Estimates, from a fitted model

# ML-estimated bulk modulus [GPa]
H₀.₂₅Li₀.₇₅N₀.₈, 25.9
Fe0.65Mn0.35, 130
Y4O3, 118
Pd₄B₅, 207
Ni2AsW3 (P4132), 292
OsBr4 (Cmmm), 13.2
Co₁₁As₈, 141
Cl₆Rb₂S, 16.0
BaMg(SiO3)2, 80
Al₁.₀₀₂Mn₀.₀₀₀₂Fe₀.₀₀₂₈HO₂, 151
ZrTi2Ni4Sb4, 111
Cd₃As₀.₈Ge₁.₂, 56
In₂TbGe₂, 67
Ce2InCo2, 72
Nb₄O₉, 187
VSrH₆NO₅, 36.3